Machine-learning estimates, not calculations

compound & theory & remark & work of separation [J/m²] \\
\hline
tetragonal AgAlSe$_2$(101) grown on cubic KCl(100) & surrogate r2SCAN+rVV10 & - & 0.38 \\
tetragonal In(001) grown on SiO$_2$(001) [I$\bar{4}$2d] & surrogate r2SCAN+rVV10 & this method failed a lab check: work of separation & 1.53 \\
cubic SrPd$_2$(110) grown on orthorhombic LaRhO$_3$(001) & surrogate r2SCAN+rVV10 & this method failed a lab check: work of separation & 2.25 \\
P-3m1 La2O2S(01-11) on P-3m1 AgScSe2(10-14) & surrogate r2SCAN+rVV10 & - & 1 \\
cubic ScRh$_3$(100) grown on tetragonal CuInS$_2$(110) & surrogate r2SCAN+rVV10 & this method failed a lab check: work of separation & 2.51 \\
C2/c SnNb2O6(100) on Amm2 BaTiO3(010) & surrogate r2SCAN+rVV10 & - & 0.54 \\
hexagonal Lu(0001) grown on tetragonal ZrSiSe(001) & surrogate r2SCAN+rVV10 & - & 2.07 \\
P63/mmc MoTe2(0001) on R-3m BaGeF6(11-20) & surrogate r2SCAN+rVV10 & - & 0.21 \\
cubic Y$_2$C$_3$(100) grown on cubic NiO(100) & surrogate r2SCAN+rVV10 & this method failed a lab check: work of separation & 1.31 \\
cubic LaSb(100) grown on tetragonal SnF$_4$(001) & surrogate r2SCAN+rVV10 & this method failed a lab check: work of separation & 0.91 \\
cubic Co$_2$MnSn(111) grown on W(110) [Im$\bar{3}$m] & surrogate r2SCAN+rVV10 & - & 5.16 \\
tetragonal Ta$_2$Si(112) grown on monoclinic ZrS$_3$(001) & surrogate r2SCAN+rVV10 & this method failed a lab check: work of separation & 3.09 \\